Approximate values: calculated results with some random noise added.

The approximate r2SCAN+rVV10 with HSE06 band edges result for the valence offset (film less substrate) of P63mc CdS(0001)A on P-3m1 Ge2Sb2Te5(0001) is about -0.7 eV.
Based on approximate HSE06 + SOC, the hole barrier from the first layer into the second for the junction between Zn0.125Mg0.875S0.6875Se0.3125 and ZnS0.6875Se0.0625Te0.25 on ZnSe(001) is estimated at about -1.4 eV.
If you need the transition level above valence band (+1/-1) for As on Si's site next to C on Si's site in α-quartz SiO2 (P3221) (remark: the host may rearrange around As_Si–C_Si(-1)), approximate DFT-HSE06 gives about 4.09 eV.
Note that the approximate HSE06 + SOC hole barrier from the first layer into the second for the junction between AlxGa1−xAs (x = 0.8125) and AlxGa1−xAs (x = 0.625) on GaAs(110) is about -0.1 eV.
The approximate DFT-r2SCAN value of the lowest energy found relative to the nearest pair (charge -3, 4.02 Å apart) for a complex of O-site C and Hf-site La in baddeleyite-type HfO2 is -0.3 eV.
Entry for B on Mg's site next to N on O's site in MgO (Fm-3m): approximate DFT-HSE06 metastable transition level above valence band (+1/0) = 1.3 eV.
For the segregation energy per defect for a Σ27(552) grain boundary in Mo with S for its roomy atom and its tight atom taken out, the approximate r2SCAN (Ansatz, relaxing) value is about -1.83 eV.
